Within ML-HSE06 hybrid DFT, strontium gallate (SrGa2O4) (P42/nmc, No. 137) is found to have an estimated energy gap of 4.66 eV.
δ-Lu6UO12 was studied in ML-GW (G0W0@r2SCAN), where its estimated energy gap equals 4.03 eV.
Ti7CrAl4N4 (P63mc) was studied in ML-HSE06 hybrid DFT, where its estimated energy gap equals 0.00 eV.
Within ML-HSE06 hybrid DFT, ordered Cs0.5Na0.5ScTe2 (P-3m1, No. 164) is found to have an estimated energy gap of 1.46 eV.
H6Si2O (P212121, No. 19) was studied in ML-HSE06 hybrid DFT, where its estimated energy gap equals 6.79 eV.
Within ML-HSE06 hybrid DFT, C13H17BO3 (P-1, No. 2) is found to have an estimated energy gap of 4.36 eV.
Mn2(C4O4)(OH)2 (R3m, No. 160) was studied in ML-HSE06 hybrid DFT, where its estimated energy gap equals 3.94 eV.
C6H14N8O10S (C2/c, No. 15) was studied in ML-HSE06 hybrid DFT, where its estimated energy gap equals 5.57 eV.
Within ML-HSE06 hybrid DFT, SrPb15O16 (Im-3m, No. 229) is found to have an estimated energy gap of 1.88 eV.
Li4Ni4Ge13Mo39N4F16 (P1, No. 1) was studied in ML-HSE06 hybrid DFT, where its estimated energy gap equals 0.00 eV.
Within ML-HSE06 hybrid DFT, AuRhTe (Pmn21, No. 31) is found to have an estimated energy gap of 0.00 eV.
NbO(TaO4) (Cc, No. 9) was studied in ML-HSE06 hybrid DFT, where its estimated energy gap equals 4.19 eV.
Within ML-HSE06 hybrid DFT, RbBaScS3 (P21/m, No. 11) is found to have an estimated energy gap of 2.81 eV.
Rb5AgAs2 (P-3c1, No. 165) was studied in ML-HSE06 hybrid DFT, where its estimated energy gap equals 1.04 eV.
Within ML-HSE06 hybrid DFT, V8O3(AsO4)(As2O7)7 (P1, No. 1) is found to have an estimated energy gap of 2.25 eV.
Ho4Si2O7Se3 (I41/amd) was studied in ML-HSE06 hybrid DFT (remark: 4f levels left out), where its estimated energy gap equals 3.29 eV.